A fitted model's guesses for known or invented materials

ML-DFT-r2SCAN run on (110) HoYGdBO6 surface in P4_2, No. 77 finished: surface energy = 1.18 J/m²
ML-DFT-r2SCAN run on Fe2WO4 in Pna2_1, No. 33 (remark: without LO-TO splitting) finished: highest zone-center phonon = 751 cm⁻¹
ML-DFT-r2SCAN run on V2W2O11 in P-1 finished: static dielectric constant = 62.0
ML-r2SCAN+rVV10 run on Fm-3m Au(111) on F-43m TiPtSn(110) (remark: this method failed a lab check) finished: work of separation = 2.59 J/m²
an ML model of a learned potential run on glassy Ge35As29Te10Se26 finished: density = 4.77 g/cm³
ML-HSE06+SOC run on junction between Si1−xGex (x = 0.4375) and Si1−xGex (x = 0.0625), (110) orientation, at the in-plane lattice constant of In0.125Ga0.875As (remark: this method failed a lab check) finished: electron barrier from the first layer into the second = -0.19 eV
ML-r2SCAN with HSE06 band edges run on Ag3BSeS2 in R3c, No. 161, boron-on-sulfur antisite defect, in the growth environment that most promotes this defect (remark: further charges may be stable) finished: formation energy with Fermi level in mid gap = 3.64 eV
ML-r2SCAN+rVV10 run on PtSnO4(CO2) in P2/m, No. 10 finished: hole mass = 2.98 m_e